Estimates, from a fitted model

For each compound: ML-estimated specific resistance [μΩ cm]; ML-estimated compression modulus [GPa]
Cu$_{0.05}$Ni$_{0.96}$V$_{0.04}$Te$_2$, 55 54
EuFePb, 200 42.4
Mg$_{14}$Ga$_8$Sn$_3$, 34 48.8
Nb$_2$Ag$_9$Ge$_8$, 74 103
Ir2SeSm8, 230 59
ScAuAl$_5$, 21 100
V$_2$MoO$_6$, 250 198
Na$_2$PdPb (No. 194), 33 36.1
Gd$_3$Zr$_{0.523}$InSi$_{0.411}$N$_{0.025}$, 210 57
Ru0.8Au0.2, 14 270
Sr$_3$CuCl, 40 21.4
P$_3$W$_2$, 90 223
PtAs, 44 154
ZrMo$_2$Si$_2$N (No. 123), 71 218
YSnPb, 45 58
ScCo4B4, 43 234
GdBiRh, 140 94
LuFe$_3$B$_2$ (No. 191), 90 184
PrZn$_2$Rh$_2$P, 51 127
Te6MnBi2, 240 31.8
Zr$_5$SiBi$_3$, 140 105
HoNi2B2S, 59 160
Ni2NdB2 (I4/mmm), 52 140
La(In$_2$Pd)$_3$, 35 87